Properties predicted by machine learning for real and hypothetical materials (not first-principles results)

1. Sr3Ti2Ga9 intermetallic (Immm, No. 71): ML-r2SCAN lowest plasmon frequency 13.4 eV
2. MgHf3Bi (Cm): ML-r2SCAN lowest plasmon frequency 16.2 eV
3. Zn2Pt8P (Amm2): ML-r2SCAN lowest plasmon frequency 21.1 eV
4. scandium cobalt nickel sulfide (ScCoNi3S6) (Imma, No. 74): ML-r2SCAN lowest plasmon frequency 21.0 eV
5. Sc2Mn2Mo2IrS (F-43m, No. 216): ML-r2SCAN lowest plasmon frequency 17.1 eV
6. ScTi5Au6 intermetallic (C2/m, No. 12): ML-r2SCAN lowest plasmon frequency 12.0 eV
7. ZnCaSn2 (P4/mmm): ML-r2SCAN lowest plasmon frequency 12.8 eV
8. BaNiTeAs (P21): ML-r²SCAN+rVV10 lowest plasmon frequency 12.8 eV
9. Sr4RhAu3 (Pmm2): ML-r2SCAN lowest plasmon frequency 7.1 eV
10. BaAu2SnAl intermetallic (P4/nmm, No. 129): ML-r2SCAN lowest plasmon frequency 10.9 eV
11. CaAu2GaAl intermetallic (I-4m2, No. 119): ML-r2SCAN lowest plasmon frequency 11.7 eV
12. nickel scandium telluride (Ni2ScTe) (Pbcm, No. 57): ML-r2SCAN lowest plasmon frequency 16.4 eV
13. HfTa5Rh6 intermetallic (Immm, No. 71): ML-r2SCAN lowest plasmon frequency 13.5 eV
14. CaLaMgAl intermetallic (F-43m, No. 216): ML-r2SCAN lowest plasmon frequency 11.1 eV
15. Ba2MgCu3Ga4 (P-4m2): ML-r2SCAN lowest plasmon frequency 11.4 eV
16. LaIr3Ga2 (P6/mmm): ML-r2SCAN lowest plasmon frequency 14.1 eV